Q: What does ML-r²SCAN give for ScTiNb [C2/m]?
A: The ħω_p is 2.7 eV.

Q: What does ML-r²SCAN give for Cr2CoBS5 [Cm] (at 300 K)?
A: The isotopically pure lattice thermal conductivity is 6 W m-1 K-1.

Q: What does ML-r²SCAN give for SiPN3 [P21]?
A: The ε_s is 7.

Task: estimate the ML-r2SCAN+rVV10 with HSE06 band edges result for rock salt-structured NaCl(001) with a Tl(0001) overlayer.
Answer: E_c − E_F at the interface 2.5 eV

Q: What does ML-r2SCAN with HSE06's shift give for a-Si21.7Al7.6B4Mg2.9O63.8 (remark: a learned potential made the glass; this method failed a lab check)?
A: The predicted optical gap E_opt from Tauc extrapolation is 6.8 eV.

Task: estimate the ML-r²SCAN result for Sc as a dilute alloying solute in cubic Mo [Im-3m, #229].
Answer: enthalpy of solution from the pure element -0.1 eV

Task: estimate the ML-r2SCAN+U+rVV10 result for monoclinic V3Mn4Sc2O14 [C2/c, #15].
Answer: rigidity modulus 49 GPa

Q: What does ML-r2SCAN, from the Fermi surface give for Sc2SrTe [Pmmn]?
A: The average unscreened plasma frequency is 1.8 eV.

Q: What does ML-HSE06 + spin-orbit coupling give for the Cd0.8125Mg0.1875O–In0.1875Al0.625Ga0.1875N heterointerface, (0001) orientation, at the in-plane lattice constant of GaN (remark: this method failed a lab check)?
A: The hole barrier from the first layer into the second layer is 0.4 eV.

Q: What does ML-r²SCAN give for tetragonal AuPd14Sc [P4/mmm, #123]?
A: The ħω_p is 4.6 eV.

Q: What does ML-r²SCAN give for Mg8Ga5Fe3Ag10Pd4 [C2/m]?
A: The rigidity modulus is 33 GPa.

Q: What does ML-r2SCAN+U give for trigonal ZrBi2Sr3O8 [P-3m1, #164]?
A: The E_f is -2.6 eV per atom.

Q: What does ML-r2SCAN+rVV10 with HSE06 band edges give for ZrN(100) deposited on Li2ZrF6(10-10) (remark: this method failed a lab check)?
A: The E_c − E_F at the interface is 0.9 eV.

Task: estimate the ML-r2SCAN with HSE06 band edges result for interstitial H (H_{i}) in tetragonal InPS4 [I-4, #82] (at the defect's most favorable μ limit) (remark: further charges may be stable).
Answer: midgap formation energy 1.4 eV

Q: What does ML-HSE give for amorphous Si68Y27Al5 oxide (remark: a learned potential made the glass)?
A: The predicted bandgap with tail states is 5.8 eV.

Q: What does ML-HSE give for hexagonal AlN(10-12) [P6_3mc, #186] (from the bulk band edges)?
A: The ionization potential is 6.6 eV.

Q: What does ML-HSE give for cubic CdRbF3(100) [Pm-3m, #221] (from the bulk band edges)?
A: The ionization potential is 7.2 eV.

Task: estimate the ML-DD-r2SCANH result for trigonal CdLi2O2 [P-3m1, #164].
Answer: predicted electronic band gap 4.8 eV

Task: estimate the ML-r2SCAN with HSE06 band edges result for a substitutional Hf impurity at the Ti site (Hf_{Ti}) in orthorhombic TiAl2O5 [Cmcm, #63] (remark: further charges may be stable).
Answer: trap level E_t − E_v (0/-) 4.7 eV

Task: estimate the ML-GW (G0W0 from r2SCAN) result for orthorhombic SnSbCl5 [Pbcm, #57].
Answer: predicted electronic band gap 4.8 eV

Q: What does ML-r²SCAN give for amorphous SiO2/HfO2 with an oxide layer of 75% V and 25% Nb (remark: a learned potential made the glass; this method failed a lab check; the HfO2 is largely crystalline)?
A: The threshold voltage shift is -0.24 V.

Task: estimate the ML-r²SCAN result for orthorhombic CuAg3Ca [Pnma, #62].
Answer: E_f -0.1 eV per atom

Task: estimate the ML-r2SCAN+rVV10 result for Pna21 MgGeN2(010) on F-43m AlSb(111)B (remark: this method failed a lab check).
Answer: interfacial work of separation 1.6 J m⁻²

Task: estimate the ML-r²SCAN result for hexagonal ScNaC12 [P6/mmm, #191].
Answer: bulk elastic modulus 137 GPa

Q: What does ML-r2SCAN+rVV10 give for a stack of two PdSeO3 monolayers (remark: this method failed a lab check)?
A: The work of adhesion is 0.41 J m⁻².

Q: What does ML-RPBE give for monoclinic Pt56InCo15(001) [C2/m, #12]?
A: The RPBE adsorption energy of Cl is -0.4 eV.

Q: What does ML-r2SCAN+rVV10 with HSE06 band edges give for Ti-terminated orthorhombic perovskite-structured CaTiO3(010) with an Os(0001) overlayer?
A: The E_c − E_F at the interface is 0.7 eV.

Q: What does ML-HSE06, on the structure from r2SCANh give for triclinic Ti6SrO13 [P-1, #2]?
A: The high-frequency dielectric constant (HSE06) is 5.1.

Task: estimate the ML-r2SCAN+rVV10 result for trigonal BaSc2O2Ti(01-11) [P-3m1, #164].
Answer: work function Φ 2.5 eV

Q: What does ML-r2SCAN+rVV10 give for tetragonal AlRuSc [I4mm, #107]?
A: The predicted electronic band gap is 0.0 eV.

Q: What does ML-r2SCAN+rVV10 give for orthorhombic SnMnCaS3 [Immm, #71]?
A: The E_f is -1.3 eV per atom.

Q: What does ML-r2SCAN+rVV10 give for Al-terminated 211 MAX-structured Ti2AlC(0001) with a Cu(001) overlayer (remark: this method failed a lab check)?
A: The interfacial work of separation is 3.4 J m⁻².